Machine-learning estimates, not calculations

Calculations on the Cr interstitial, q = 0 in orthorhombic YF3 with estimated HSE06 yield a migration energy of 0.83 eV.
With ML-estimated HSE06, we obtain for substitutional Sc on the C sublattice diffusing with a C vacancy in the -1 charge state in 4H-SiC a long-range migration barrier of 4.8 eV.
Calculations on the interstitial Mo atom in charge state +2 in GeO2 in P42/mnm (rutile) with ML-predicted r2SCAN yield an activation energy for migration of 1.76 eV.
With estimated HSE06, we obtain for S migration by the interstitial mechanism in La2O3 in P-3m1 (hexagonal, charge 0) a hopping barrier for long-range diffusion of 0.95 eV.
Calculations on diffusing Mo interstitials in charge state 0 in zinc-blende BAs with surrogate r2SCAN yield a migration barrier of 2.49 eV.
With surrogate HSE06, we obtain for the interstitial Mo atom in charge state +2 in TiO2 in I41/amd (anatase) a migration barrier of 1.47 eV.
With surrogate HSE06, we obtain for diffusing Re interstitials with charge 0 in bulk 2H-WSe2 a migration barrier of 1.41 eV.
Calculations on Y_Co with a neighbouring V_Co in CoSi2 in Fm-3m (fluorite-type) with ML-estimated r2SCAN yield a rate-limiting migration barrier of 2.67 eV.
Calculations on migration of interstitial Zr in ZnO in P63mc (wurtzite, charge +2) with ML-estimated HSE06 yield a migration barrier of 1.26 eV.
With ML-predicted r2SCAN, we obtain for Li_Ga with a neighbouring V_Ga in charge state -5 in GaN (wurtzite) a rate-limiting migration barrier of 1.89 eV.
Calculations on C migration by the vacancy mechanism in BeO in P63mc (wurtzite, on Be's site, paired with a vacancy of Be, charge -2) with ML-r2SCAN yield a migration barrier of 2.46 eV.
Calculations on Hf(Cd) diffusing via V(Cd) carrying total charge -2 in CdTe (zinc-blende) with ML-predicted r2SCAN yield a migration enthalpy of 1.5 eV.
With estimated HSE06, we obtain for diffusing Nb interstitials with charge +2 in BN (hexagonal) an activation energy for migration of 0.7 eV.
Calculations on C in interstitial configuration, q = +2 in Cu2O in Pn-3m (cuprite) with ML-predicted HSE06 yield a kinetic barrier to long-range diffusion of 1.02 eV.
With surrogate r2SCAN, we obtain for the C_Se–V_Se complex in the -2 charge state in ZnSe in F-43m (zinc-blende) an energy barrier for diffusion (excluding formation) of 2.34 eV.
Calculations on migration of interstitial Au in HfSiO4 in I41/amd (zircon-type, charge 0) with ML-estimated r2SCAN yield a migration enthalpy of 0.25 eV.